At the ML model of an optimally tuned hybrid with spin-orbit coupling level, CsAlCu<sub>2</sub>TeS<sub>2</sub>O<sub>3</sub> (P2, No. 3) shows a predicted band gap E<sub>g</sub> of 2.9 eV.

According to ML-r2SCAN+rVV10, gallium oxide (100) (C2/m) on LaRu<sub>2</sub>(110) (Fd-3m) (remark: this method failed a lab check) has an ideal work of separation (W<sub>sep</sub>) of 1.8 J/m2.

According to ML-r2SCAN, CdGaInS4 (I-4) has a predicted band gap E<sub>g</sub> of 2.3 eV.

According to ML-r2SCAN+rVV10, CuZn(110) on Si-ended La2SiO5(010) (X1 oxyorthosilicate structure) (remark: this method failed a lab check) has a separation work of 0.8 J/m2.

According to ML-r2SCAN+rVV10 with HSE06 band edges, a magnesium germanium nitride (010) (Pna2<sub>1</sub>)/CZTS(100) (I-4) heterostructure has a band offset VBM(MgGeN<sub>2</sub>) − VBM(Cu<sub>2</sub>ZnSnS<sub>4</sub>) of -1.7 eV.

At the ML-r2SCAN level, CrIrPd<sub>2</sub> (P4/mmm, No. 123) shows a rigidity modulus of 96 GPa.

According to ML-r2SCAN+D3, amorphous Te-Ge-Sb-Si (27 at.% Ge, 25 at.% Sb and 6 at.% Si, balance Te) (remark: a learned potential made the glass) has an E<sub>form</sub> of 0.1 eV atom⁻¹.

According to ML-r2SCAN with HSE06 band edges, Hf<sub>i</sub> in Sr<sub>2</sub>HfO<sub>4</sub> (I4/mmm, No. 139) (in the growth that favours it most) (remark: further charges may be stable) has an E<sub>form</sub> (E<sub>F</sub> at midgap) of 0.2 eV.

According to an ML model of the study of a defect (r2SCAN, against HSE06's band edges), Na<sub>Ca</sub> in Ca<sub>3</sub>Ga(BO<sub>3</sub>)<sub>3</sub> (R-3, No. 148) (remark: further charges may be stable) has a ΔH<sub>f</sub> of the defect at E<sub>F</sub> = E<sub>VBM</sub> + E<sub>g</sub>/2 in its most favorable growth limit of -0.4 eV.

At the ML-r2SCAN+rVV10 level, strontium peroxide (001) (I4/mmm) on KNdTe<sub>2</sub>(0001) (R-3m) (remark: this method failed a lab check) shows an ideal work of separation (W<sub>sep</sub>) of 0.3 J/m2.

According to ML-r2SCAN+rVV10, Rb<sub>3</sub>Er<sub>3</sub>ZnCd<sub>2</sub>Te<sub>9</sub> (Cmcm, No. 63) has an electron effective mass of 0.5 m_0.

At the ML-r2SCAN+rVV10 level, Sr-ended strontium molybdate(IV) (001) with a platinum(111) overlayer (remark: this method failed a lab check) shows a separation work of 1.9 J/m2.

At the ML-r2SCAN level, zirconium/amorphous alumina (remark: a learned potential made the glass) shows an unrelaxed work of separation of 3.5 J/m2.

At the ML-HSE06 level, amorphous S-Si-Ga (27 at.% Si and 10 at.% Ga, balance S) (remark: a learned potential made the glass) shows a predicted E<sub>gap</sub> (excl. tail states) of 3.3 eV.

According to ML-r2SCAN+rVV10, Si<sub>8</sub>H<sub>24</sub>F<sub>6</sub>As<sub>7</sub>NiP (P-1, No. 2) has an electron effective mass of 2.3 m_0.

According to ML-r2SCAN, Ni<sub>4</sub>Pt<sub>4</sub>Ga (I4/mmm, No. 139) has a rigidity modulus of 82 GPa.